This document contains no calculations or measurements, only machine-learned estimates of what each named method would give. Some random noise has been added.

Within ML-estimated HSE06, the defect-defect binding energy for a single H interstitial with Cu substituting for Ge as its nearest neighbour in SiGe, ordered as zinc blende (the real alloy is random) (remark: all defects neutral) comes to about 1.6 eV.
The ML-estimated r2SCAN prediction for the best-site segregation energy of the vanadium interstitial at the interface of LaGa2 (relaxed from COD 8101139) on Si(001) (remark: an idealized interface) is -1.6 eV.
Within the ML-estimated r2SCAN approximation, the interfacial segregation energy for Ti at an interstitial site at the plane of contact between amorphous La0.8Si0.2O1.6 and Si(001) (remark: an idealized interface; a learned potential made the glass) takes the value 0.16 eV.
For the dopant segregation energy of Ru at an interstitial site located at the Si(110)/BaGe6 boundary (remark: an idealized interface), ML-estimated r2SCAN yields about -1.0 eV.
For the pair binding energy (neutral charge states, negative if unbound) of C at an interstitial site and an extra N atom between lattice sites on neighbouring sites in silicon, ML-estimated HSE06 yields 2.6 eV.
The work of separation after relaxation obtained with ML-estimated r2SCAN for Ag(001) bonded to Sr-ended SrHfO3(010) (orthorhombic perovskite structure) with 7.5 atoms/nm² of C in between (remark: not checked against measurements) is 0.7 J/m2.
The defect-pair binding energy (all species neutral, positive for attraction) obtained with ML-estimated HSE06 for a vacancy left by a missing Sn atom as a nearest neighbour of interstitial Cu in SnO (P4/nmm) is 1.03 eV.
The ML-estimated HSE06 functional places the binding energy for Ge on the Sn sublattice with the C-on-O substitution as its nearest neighbour in SnO (remark: all defects neutral) at 0.1 eV.
This section concerns the dopant-decorated vacancy As3V in germanium with one W atom in an interstitial position attached, whose capture energy (drop in energy on adding one neutral interstitial to the neutral cluster) in ML-estimated HSE06 is 2.60 eV.
If ML-estimated r2SCAN+rVV10 is used for corundum-type Al2O3(11-20) coated with Ni(001), with 0.58 ML of F at the boundary (remark: this method failed a lab check: a work of adhesion's change between two substrates), the resulting work of adhesion (energy per area to part the interface into relaxed surfaces, leaving the impurity where the energy is lower) is 2.3 J/m².
Method: ML-estimated HSE06; property: pair binding energy (neutral charge states, negative if unbound); structure: one Li atom in an interstitial position and Te at a site normally held by Ge side by side in Ge (Fd-3m); value: 0.2 eV.
In the case of a vacancy left by a missing O atom next to the Pt_Mg substitutional defect in rock-salt MgO, the neutral-pair binding energy from ML-estimated HSE06 is 3.76 eV.
The ML-estimated r2SCAN number for the relaxed separation work (lower of the values for leaving the impurity on the film or on the substrate) of the Os(0001)/MoN(10-10) (δ-MoN structure) junction incorporating O impurities at 7.0e14 cm⁻² (remark: not checked against measurements) is about 0.82 J/m².
At the ML-estimated r2SCAN level, the best-site segregation energy (interface minus semiconductor interior) for a single P atom replacing Si at the junction of Hf5Ge3 and Si(111) (remark: an idealized interface) is -1.16 eV.
